Machine-learning estimates, not calculations

| formula | method | remark | work of separation [J/m²] |
|---|---|---|---|
| TiAl3(112) [I4/mmm]/Pt3Si(10-1) [C2/m] stack | ML-r²SCAN+rVV10 | - | 3.62 |
| Pd4S(100) [P-421c]/GeO2(10-10) [P3121] stack | ML-r²SCAN+rVV10 | this method failed a lab check: work of separation | 2.53 |
| interface between Sr(111) and B-terminated MoB2(0001) (rhombohedral MoB2 structure) | ML-r²SCAN+rVV10 | this method has passed no lab check, and failed one on pairs that react | 2.92 |
| P-3m1 SrMg2As2(0001) on F-43m CuCl(111)A | ML-r²SCAN+rVV10 | - | 0.8 |